Values estimated by a neural network for real and hypothetical materials (not first-principles results).

* Mo with Co in solid solution (750 K): ML-DFT (r2SCAN) free energy change per solute atom on segregation from the bulk to grain boundaries -1.0 eV
* Ni with Mo in solid solution (750 K): ML-DFT (r2SCAN) free energy change per solute atom on segregation from the bulk to grain boundaries -0.3 eV
* Ni with Zn in solid solution (450 K): ML-DFT (r2SCAN) free energy change per solute atom on segregation from the bulk to grain boundaries -0.2 eV
* Cl in Ag at 650 K: ML-DFT (r2SCAN) free energy change per solute atom on segregation from the bulk to grain boundaries -0.5 eV
* Al with Se in solid solution (750 K): ML-DFT (r2SCAN) free energy change per solute atom on segregation from the bulk to grain boundaries -0.9 eV
* Ru with Au in solid solution (600 K): ML-DFT (r2SCAN) free energy change per solute atom on segregation from the bulk to grain boundaries -0.7 eV
* W with Sc in solid solution (700 K): ML-DFT (r2SCAN) free energy change per solute atom on segregation from the bulk to grain boundaries -0.7 eV
* Cu with Hf in solid solution (400 K): ML-DFT (r2SCAN) free energy change per solute atom on segregation from the bulk to grain boundaries -0.9 eV
* Ru with N in solid solution (550 K): ML-DFT (r2SCAN) free energy change per solute atom on segregation from the bulk to grain boundaries -1.2 eV
* Mo with Nb in solid solution (600 K): ML-DFT (r2SCAN) free energy change per solute atom on segregation from the bulk to grain boundaries -0.1 eV
* Mn solute in hcp Co at 700 K: ML-DFT (r2SCAN) free energy change per solute atom on segregation from the bulk to grain boundaries -0.2 eV
* Cu with P in solid solution (900 K): ML-DFT (r2SCAN) free energy change per solute atom on segregation from the bulk to grain boundaries -0.8 eV
* Pt with Mg in solid solution (650 K): ML-DFT (r2SCAN) free energy change per solute atom on segregation from the bulk to grain boundaries 0.0 eV
* Cu with Tl in solid solution (400 K): ML-DFT (r2SCAN) free energy change per solute atom on segregation from the bulk to grain boundaries -0.8 eV
* Ta with Sn in solid solution (600 K): ML-DFT (r2SCAN) free energy change per solute atom on segregation from the bulk to grain boundaries -0.4 eV
* Ta with Te in solid solution (700 K): ML-DFT (r2SCAN) free energy change per solute atom on segregation from the bulk to grain boundaries -0.9 eV